Estimates, from a fitted model

ML-estimated volume modulus [GPa]
NiTaSe3 | 42.2
KRb2PdF5 | 31.9
In2FeO4 [Fd-3m] | 164
Ti(IO3)4 | 39.0
Ba3Cr2(SiO4)3 | 109
Ba9AlO17 | 78
KInGe3O8 | 71
PbS0.2Se0.8 | 52
In2Te2S | 26.5
AgBO2 | 65
B0.1C0.9N0.67 | 19.2
Ru0.1Os0.9 | 399
V4N3O | 259
ZrSe | 118
Ba4Mn2CoO9 [P321] | 101
V3RhO9 | 58
CaZr2O5 | 150
Ga2Hf2O7 | 217